Rough figures, taken from calculations and perturbed at random.

For migration of the Be_{Al}–V_{Al} pair in wurtzite AlN (net charge -4) (remark: The guest and the vacancy have formal charges of one sign, so they may repel, and be kept together only by the definition), the highest TS energy among impurity hops at the approximate r2SCAN level of theory is about 1.93 eV.
For interstitial Br at the Si0.5Ge0.5/Si(001) interface (1.69·10¹⁴ at./cm²) (remark: the alloy is an ordered stand-in), the approximate HSE06 energy of an interstitial in bulk Si0.5Ge0.5 relative to the main interface site is about -0.05 eV.
Here the lowest energy found relative to the nearest-neighbour configuration for defects 3.53 Å apart in charge state -2 for an Al_{Si}-N_{O} pair in hafnon (HfSiO4) is given by approximate r2SCAN as -0.7 eV.
The entry for Co in Pt at 850 K records the approximate r2SCAN free energy of grain boundary segregation as about 0.09 eV.
With exchange and correlation described by approximate r2SCAN, the energy for Ge-site substitution in the second atomic layer of Ge with respect to the main interfacial site for Sb_Ge at the GaAs/Ge(110) heterointerface (1.46·10¹⁴ at./cm²) is 0.03 eV.
For F on O's site next to La on Hf's site in monoclinic HfO2 (P21/c), the approximate HSE06 metastable E_CBM - E(0/-) is 0.00 eV.
When 1L-BiI3/1L-PtSTe (remark: this method failed a lab check: barrier for holes) is treated with approximate r2SCAN+rVV10 with HSE06 band edges, the hole barrier from PtSTe into BiI3 is 1.55 eV.
The segregation energy with respect to a bulk site for In for Si in plane 3 (site 2, with 4 Si as neighbours) at a contact of amorphous Ti0.50Si0.50 on Si, sample 17, according to approximate r2SCAN (VASP, relaxed, spin orbit: False), is -1.58 eV.
Note that the approximate r2SCAN E(0/2-) - E_VBM for P on Si's site next to interstitial F in α-quartz SiO2 (P3221) (remark: P_Si–F_i(0) is lower with its parts further apart; the host may rearrange around P_Si–F_i(-2)) is 5.62 eV.
[approximate HSE06] The segregation energy from bulk Al0.25Ga0.75As for the Al0.25Ga0.75As/GaAs(001) heterostructure with an interfacial As atom replaced by O (1.56·10¹⁴ at./cm²) is about 0.02 eV.
Density functional theory with approximate HSE06 puts the highest TS energy among impurity hops for migration of the Cl_{O}–V_{O} pair in tetragonal SnO (singly positive) at 0.6 eV.
Density functional theory with approximate r2SCAN puts the migration barrier in all three dimensions for diffusion of interstitial Sn in 3C-SiC (net charge +4) at about 4.88 eV.
